Neural-network predictions for materials that may not exist (not simulated directly):

MgNi7Sn2N2 in I4/mmm | ML-r²SCAN | Drude plasma frequency: 3.3 eV
Al in Au at 600 K | ML-r²SCAN | segregation free energy at grain boundaries (ΔF_seg): -0.3 eV